Estimates for ideal, clean interfaces

With surrogate r2SCAN+rVV10, we obtain for trigonal Sc$_2$C(0001)/rhombohedral Sr$_3$V$_2$O$_8$(0001) (remark: this method failed a lab check: work of separation) a work of separation per unit area of 1.21 J m-2.
With surrogate r2SCAN+rVV10, we obtain for Ag(111)/Y-terminated YB$_2$(11$\bar{2}$1) (aluminium diboride type) (remark: this method has passed no lab check, and failed one on pairs that react) an interface separation energy of 1.65 J m-2.
Calculations on cubic CoGa(110)/cubic LaPb$_3$(110) with surrogate r2SCAN+rVV10 yield a work of separation per unit area of 1.86 J m-2.
Calculations on tetragonal TiAl(101)/cubic Ca$_3$PN(110) with surrogate r2SCAN+rVV10 (remark: this method failed a lab check: work of separation) yield a work of separation per unit area of 1.3 J m-2.
Calculations on tetragonal CuAl$_2$(211)/cubic Au(111) with surrogate r2SCAN+rVV10 yield a work of separation per unit area of 2.54 J m-2.
Calculations on Rh(001) on MoSi2(110) (molybdenum disilicide structure) with surrogate r2SCAN+rVV10 (remark: this method has passed no lab check, and failed one on pairs that react) yield an interface separation energy of 5.12 J m-2.
Calculations on Fm-3m Al(100) on I4/mcm Ir3Si(101) with surrogate r2SCAN+rVV10 yield a work of separation per unit area of 4.45 J m-2.
Calculations on trigonal Ti$_3$O(10$\bar{1}$0)/cubic Ir(100) with surrogate r2SCAN+rVV10 yield a work of separation per unit area of 5.79 J m-2.
With surrogate r2SCAN+rVV10, we obtain for hexagonal Pt$_2$Ge(10$\bar{1}$0)/trigonal CaMg$_2$N$_2$(10$\bar{1}$1) (remark: this method failed a lab check: work of separation) a work of separation per unit area of 1.76 J m-2.
With surrogate r2SCAN+rVV10, we obtain for cubic Ca$_2$Ta$_2$O$_7$(100)/hexagonal CdSe(11$\bar{2}$0) a work of separation per unit area of 0.73 J m-2.
With surrogate r2SCAN+rVV10, we obtain for hexagonal CuS(0001)/tetragonal NbAs(101) a work of separation per unit area of 2.56 J m-2.
With surrogate r2SCAN+rVV10, we obtain for trigonal Co$_2$AlSi$_2$(0001)/orthorhombic CuSe$_2$(010) a work of separation per unit area of 1.13 J m-2.
With surrogate r2SCAN+rVV10, we obtain for cubic HfN(100)/cubic ZrB$_{12}$(100) a work of separation per unit area of 2.86 J m-2.
Calculations on cubic CuS$_2$(100)/cubic Ir(100) with surrogate r2SCAN+rVV10 yield a work of separation per unit area of 2.8 J m-2.
With surrogate r2SCAN+rVV10, we obtain for cubic RuAl(100)/tetragonal K$_2$UO$_4$(001) (remark: this method failed a lab check: work of separation) a work of separation per unit area of 0.91 J m-2.
With surrogate r2SCAN+rVV10, we obtain for monoclinic XeF$_3$(11$\bar{1}$)/cubic MgO(100) a work of separation per unit area of 0.94 J m-2.
Calculations on Fd-3m NdMg2(100) on Fd-3m Fe3O4(100) with surrogate r2SCAN+rVV10 yield a work of separation per unit area of 3.1 J m-2.
With surrogate r2SCAN+rVV10, we obtain for P21/m MoTe2(001) on Pmmn Cu3Ge(001) a work of separation per unit area of 0.82 J m-2.
With surrogate r2SCAN+rVV10, we obtain for Fm-3m Pt(111) on I-42d MgSiAs2(100) (remark: this method failed a lab check: work of separation) a work of separation per unit area of 2.78 J m-2.
With surrogate r2SCAN+rVV10, we obtain for Pa-3 FeS2(100) on Cmce P(010) a work of separation per unit area of 0.35 J m-2.
With surrogate r2SCAN+rVV10, we obtain for Pm-3m TbMg(110) on Pnma Sb2S3(101) (remark: this method failed a lab check: work of separation) a work of separation per unit area of 2.34 J m-2.
Calculations on cubic HfMo$_2$(100)/cubic LaRh$_2$(100) with surrogate r2SCAN+rVV10 yield a work of separation per unit area of 5.3 J m-2.
With surrogate r2SCAN+rVV10, we obtain for Fm-3m Ac(111) on Fm-3m Al(111) a work of separation per unit area of 1.98 J m-2.
Calculations on hexagonal WN(10$\bar{1}$2)/cubic ThP(100) with surrogate r2SCAN+rVV10 yield a work of separation per unit area of 3.25 J m-2.
With surrogate r2SCAN+rVV10, we obtain for cubic Nb$_3$Ge(111)/rhombohedral PtCoO$_2$(0001) a work of separation per unit area of 5.96 J m-2.
Calculations on Pnma Cr3C(010) on Pm-3m FeNi3(111) with surrogate r2SCAN+rVV10 yield a work of separation per unit area of 5.63 J m-2.
Calculations on Na(110) on NaTaO3(001) (orthorhombic perovskite structure) with surrogate r2SCAN+rVV10 (remark: this method failed a lab check: a work of adhesion's change between two substrates) yield an interface separation energy of 0.78 J m-2.
Calculations on tetragonal Hf$_3$Si$_2$(100)/orthorhombic Mo$_2$C(101) with surrogate r2SCAN+rVV10 yield a work of separation per unit area of 4.54 J m-2.
Calculations on cubic Nb$_3$Pt(111)/hexagonal InN(0001)A with surrogate r2SCAN+rVV10 (remark: this method failed a lab check: work of separation) yield a work of separation per unit area of 4.21 J m-2.
Calculations on cubic Cr$_3$Si(110)/cubic SrS(100) with surrogate r2SCAN+rVV10 (remark: this method failed a lab check: work of separation) yield a work of separation per unit area of 1.61 J m-2.
Calculations on hexagonal Hf(0001)/hexagonal CdS(0001)B with surrogate r2SCAN+rVV10 (remark: this method failed a lab check: work of separation) yield a work of separation per unit area of 3.25 J m-2.
Calculations on orthorhombic IrSi(011)/trigonal Nd$_2$O$_2$Se(0001) with surrogate r2SCAN+rVV10 (remark: this method failed a lab check: work of separation) yield a work of separation per unit area of 1.55 J m-2.